Formula	Symmetry	Method	r2SCAN band gap with spin-orbit coupling [eV]
SrPaO2N	I4/mcm	ML-r2SCAN + spin-orbit coupling	1.92
Zr4ON3F5	P21/c, #14	ML-r2SCAN + spin-orbit coupling	2.83